Crystal, Functional, Remark, W_sep [J m-2]
trigonal Ta₂C(011̄1)/trigonal CaCd₂As₂(0001), ML-r2SCAN+rVV10, this method failed a lab check, 1.69
cubic NiAl(110)/rhombohedral CaCN₂(112̄0), ML-r2SCAN+rVV10, this method failed a lab check, 0.82
F-43m BeSe(110) on Pnma LaScO3(111), ML-r2SCAN+rVV10, this method failed a lab check, 1.60
"zinc-blende BeTe(100)/monoclinic TaSb₂(001), lattice match 4", ML-r2SCAN+rVV10, this method failed a lab check, 1.79
rutile RuO₂(110)/orthorhombic Ba₂ZnSb₂(010), ML-r2SCAN+rVV10, this method failed a lab check, 1.58
Pmmm KAuO2(010) on Pm-3m Sr3BiN(110), ML-r2SCAN+rVV10, this method failed a lab check, 0.99
cubic MgS(100)/sulvanite-type Cu₃VSe₄(100), ML-r2SCAN+rVV10, this method failed a lab check, 0.73
α-Al(110)/orthorhombic MoP₂(010), ML-r2SCAN+rVV10, this method failed a lab check, 1.65
"Cmm2 V2MoO8(010) on Pm-3m SrTiO3(110), fit 2", ML-r2SCAN+rVV10, this method failed a lab check, 2.00
Pm-3n Nb3Sn(110) on Pm-3m LaAlO3(110), ML-r2SCAN+rVV10, this method failed a lab check, 2.33
Pm-3m SrMg(110) on P212121 BaGeO3(001), ML-r2SCAN+rVV10, this method failed a lab check, 0.75
P63mc CdBr2(0001) [4H polytype] on Fm-3m K2Pt(111), ML-r2SCAN+rVV10, this method failed a lab check, 0.19
tetragonal InPS₄(100)/trigonal CuScS₂(112̄0), ML-r2SCAN+rVV10, this method failed a lab check, 0.50
R3m GeTe(11-20) on Pnma GdGaO3(100), ML-r2SCAN+rVV10, this method failed a lab check, 0.74
cubic BN(100)/cubic HfN(100), ML-r2SCAN+rVV10, this method failed a lab check, 3.57
"cubic BaS(100)/chalcopyrite CuAlTe₂(001), lattice match 3", ML-r2SCAN+rVV10, this method failed a lab check, 0.26
Pnma LaGaO3(001) on Pm-3m Mg3NF3(100), ML-r2SCAN+rVV10, this method failed a lab check, 1.19
"rhombohedral BiFeO₃(112̄0)/antifluorite Na₂O(110), lattice match 2", ML-r2SCAN+rVV10, this method failed a lab check, 1.68
cubic InAs(100)/cubic TiPtGe(100), ML-r2SCAN+rVV10, this method failed a lab check, 2.53
monoclinic V₂O₅(001)/orthorhombic Sb₂S₃(100), ML-r2SCAN+rVV10, this method failed a lab check, 0.23
β-KBiS₂(101̄1)/cubic SrTiO₃(100), ML-r2SCAN+rVV10, this method failed a lab check, 0.70
"Fm-3m ZrC(100) on P-6m2 GaSe(0001), fit 2", ML-r2SCAN+rVV10, this method failed a lab check, 0.41
cubic YMg(110)/tetragonal Zr₃GeO₈(101), ML-r2SCAN+rVV10, this method failed a lab check, 2.51
P4/nmm ZrSiS(001) on R-3m BaSiF6(10-10), ML-r2SCAN+rVV10, this method failed a lab check, 0.29